A fitted model's guesses for materials that may not exist.

ML-DFT (r2SCAN) predicts that orthorhombic HoLa$_{6}$In$_{5}$ in Immm, orthorhombic (remark: 4f levels left out) has a predicted band gap of 0.00 eV.
ML-r2SCAN+rVV10 predicts that Ba2AlAgSe4 in P2/m (at 300 K) has an isotopically pure lattice thermal conductivity of 0.64 W/(m K).
ML-DFT (r2SCAN) predicts that one sodium and one arsenic atom with their lattice sites swapped in orthorhombic sodium thioarsenate in Pmn2$_{1}$, orthorhombic (charge: 0) has an energy to exchange two nearby atoms of 3.15 eV.
ML-DFT (r2SCAN) predicts that hexagonal HfTaNi$_{6}$ in P$\bar{6}$m2, hexagonal has a shear modulus of 94 GPa.
ML-r2SCAN+rVV10 with HSE06 band edges gives NiO(100) (Fm$\bar{3}$m) with a ZrN(100) (Fm$\bar{3}$m) overlayer (remark: this method failed a lab check) an electron barrier of 2.00 eV.
ML-DFT (r2SCAN) gives the neutral oxygen vacancy in pyrochlore gadolinium iridate (O-rich chemical potentials) a formation energy of 3.86 eV.
an ML model of a dielectric-dependent hybrid+SOC gives the junction between K$_{0.5}$Ag$_{0.5}$Nb$_{0.75}$Sb$_{0.25}$O$_{3}$ and BiY$_{0.5}$Al$_{0.5}$O$_{3}$ on SrSnO$_{3}$(001) (remark: this method failed a lab check) an electron barrier from the first layer into the second of 0.97 eV.
ML-DFT (r2SCAN) gives cubic neodymium disilicate in Fd$\bar{3}$m, cubic a mean linear thermal expansion at 300 K of 8.5 ppm/K.